Surrogate-model predictions

With ML-HSE06, we obtain for the 1NN complex of F at a site normally held by O with a single Se atom replacing O in anatase TiO2 (remark: shallow levels aren't counted) a +5/+3 level below the conduction band minimum of 2.15 eV.
Calculations on the V_Si defect in the first coordination shell of interstitial Na in α-quartz SiO2 in P3221 with surrogate HSE06 (remark: shallow levels aren't counted) yield an energy of the 0/-1 transition below the conduction band bottom of 5.05 eV.
With ML-predicted HSE06, we obtain for the Sr_La-Cr_i pair in rhombohedral LaAlO3 (remark: shallow levels aren't counted) a charge transition level (-1/-2) below the conduction band minimum of 0.07 eV.
Calculations on Be at a Hf site next to an extra, interstitial O atom in monoclinic HfO2 with ML-HSE06 (remark: shallow levels aren't counted) yield a CBM-referenced depth of ε(-1/-2) of 3.72 eV.
Calculations on chlorine at a tellurium site paired with interstitial manganese in sphalerite-type CdTe with estimated HSE06 (remark: shallow levels aren't counted) yield a transition level below conduction band (+1/0) of 0.17 eV.
With estimated HSE06, we obtain for the Cd_Ga-N_i complex in wurtzite GaN (remark: shallow levels aren't counted) a +2/+1 transition level relative to the CBM (downward) of 2.41 eV.
With ML-estimated HSE06, we obtain for a N_i interstitial beside an extra, interstitial potassium atom in alpha-Al2O3 in R-3c (remark: shallow levels aren't counted) an energy of the +2/+1 transition below the conduction band bottom of 5.72 eV.
Calculations on one Cl atom in an interstitial position in the first coordination shell of Ta at a site normally held by Zr in monoclinic ZrO2 in P21/c with estimated HSE06 (remark: shallow levels aren't counted) yield a CBM-referenced depth of ε(+3/+2) of 4.9 eV.
With ML-HSE06, we obtain for Sr on Ga's site next to interstitial Cu in monoclinic Ga2O3 (remark: shallow levels aren't counted) a +2/+1 level below the conduction band minimum of 3.84 eV.
With estimated HSE06, we obtain for a F_C substitution paired with substitutional sulfur on the carbon sublattice in 4H-SiC in P63mc (remark: shallow levels aren't counted) a 0/-1 thermodynamic level below the CBM of 0.06 eV.
With ML-HSE06, we obtain for the Te-on-Ge substitution directly beside Bi on the Ge sublattice in germanium (remark: shallow levels aren't counted) a transition level below conduction band (+3/+1) of 0.51 eV.
With ML-predicted HSE06 hybrid DFT, we obtain for Nb on C's site next to interstitial vanadium (V, which isn't a vacancy) in C in Fd-3m (remark: shallow levels aren't counted) a charge-state transition level (0/−1) under the CBM of 0.67 eV.
Calculations on the V_Si defect directly beside Mn at a site normally held by Si in hafnon, HfSiO4 with ML-HSE06 (remark: shallow levels aren't counted) yield a -3/-4 level below the conduction band minimum of 3.95 eV.
With ML-estimated HSE06, we obtain for the Hf_Y-K_Y pair in bixbyite Y2O3 (remark: shallow levels aren't counted) an energy of the +2/+1 transition below the conduction band bottom of 5.44 eV.
With ML-predicted HSE06, we obtain for Cd on the Si site paired with In substituting for Si in β-Si3N4 (remark: shallow levels aren't counted) a distance of the +1/0 level below the conduction band of 5.68 eV.
With estimated HSE06, we obtain for Te occupying one O site immediately neighbouring one Na atom in place of a host Mg atom in MgO in Fm-3m (remark: shallow levels aren't counted) an energy of the +2/+1 transition below the conduction band bottom of 5.58 eV.
With ML-estimated HSE06, we obtain for substitutional O on the N site paired with O occupying one N site at nearest-neighbour distance in wurtzite AlN (remark: shallow levels aren't counted) a ε(+2/0) measured down from the conduction band edge of 1.34 eV.
With surrogate HSE06, we obtain for Mn on Hf's site next to Zn on Zr's site in Hf0.5Zr0.5O2 in hafnia's polar orthorhombic form, with Hf and Zr in alternate (001) planes (remark: shallow levels aren't counted) a transition level below conduction band (-3/-4) of 2.38 eV.
With ML-predicted HSE06, we obtain for a complex of selenium substituting for fluorine and yttrium replacing a calcium atom in fluorite CaF2 (remark: shallow levels aren't counted) a +3/+2 thermodynamic level below the CBM of 7.94 eV.
Calculations on magnesium on the molybdenum site beside substitutional carbon on the sulfur sublattice in molybdenite (MoS2) in P63/mmc with ML-HSE06 (remark: shallow levels aren't counted) yield a ε(-2/-3) measured down from the conduction band edge of 0.13 eV.
With estimated HSE06, we obtain for an extra, interstitial carbon atom paired with an extra, interstitial chromium atom in zircon, ZrSiO4 (remark: shallow levels aren't counted) a transition level below conduction band (0/-1) of 1.66 eV.